Throughout this document, values are a machine-learned model's estimates of what the named functional would produce, not calculations or measurements. Some random noise has been added.

Surrogate r2SCAN | a film of Na(110) on Sc2O3(110) (bixbyite structure) with 12.5 atoms of S per square nanometre at the interface (remark: not checked against measurements) | impurity-modified work of separation | 0.2 J/m2
Here the binding energy (separated minus paired, all defects neutral) for the 1NN complex of Hf on the Ge sublattice with the Mn interstitial in SiGe (F-43m) is given by surrogate HSE06 as 1.62 eV.
With exchange and correlation described by surrogate HSE06, the binding energy (cost of moving the two defects far apart, all species neutral) for substitutional Ru on the In site immediately neighbouring a single In vacancy in zinc-blende InP is 0.3 eV.
Surrogate HSE06 | a single Ni interstitial trapped by a vacancy decorated with three Si on adjacent substitutional sites in germanium | interstitial trapping energy (energy before capture minus energy after, neutral charge states throughout) | about 4.0 eV
The defect binding energy (pair and separate parts all uncharged, positive means bound) for an interstitial Cr atom and F occupying one O site on neighbouring sites in GeO2 (P42/mnm), according to surrogate HSE06, is 0.2 eV.
Within the surrogate r2SCAN approximation, the segregation energy (negative when the best interface site is more stable than a site inside the semiconductor) for an interface between NbIr and SiGe(001) containing a single Li interstitial (remark: an idealized interface) takes the value about -1.61 eV.
Q: What is the surrogate HSE06 defect-pair binding energy (all species neutral, positive for attraction) for SiGe with the P_Ge substitutional defect sitting right next to the Ru_i defect? A: 0.7 eV.
For Ge containing one Cl atom in an interstitial position attached to a vacancy with two Zn on neighbouring lattice sites, the surrogate HSE06 neutral-interstitial binding energy is 3.9 eV.
Using surrogate HSE06, we find that the defect-pair binding energy (all species neutral, positive for attraction) for substitutional As on the Zn site immediately neighbouring Cr occupying one In site in InGaZnO4 (P2/m) is about 0.4 eV.
Density functional theory with surrogate HSE06 puts the complex binding energy (sum of the two neutral formation energies minus that of the neutral pair) for Ni substituting for Mo as a nearest neighbour of the O_S substitutional defect in MoS2 (P63/mmc) at -0.11 eV.
As for substitutional C on the Se site in the first coordination shell of the O-on-Se substitution in monolayer WSe2, the neutral-pair binding energy with surrogate HSE06 comes out at about -0.18 eV.
The table lists the surrogate HSE06 neutral-pair binding energy for Br occupying one Si site and substitutional Sc on the Si site side by side in silicon as about 2.69 eV.
The surrogate HSE06 prediction for the neutral-pair binding energy of the nearest-neighbour configuration of one Mo atom in an interstitial position and the Cd-on-Si substitution in Si (Fd-3m) is 1.9 eV.
In this work, the relaxed interfacial work of separation for In(101) on corundum-type Al2O3(0001) with 3.8e14 Cl atoms per square centimetre between them (remark: not checked against measurements) at the surrogate r2SCAN level is 1.0 J/m².
The surrogate HSE06 data give the defect-pair binding energy for a complex of a single C atom replacing O and In on the Si sublattice at nearest-neighbour separation in orthorhombic Si2N2O (remark: all defects neutral) as 0.84 eV.
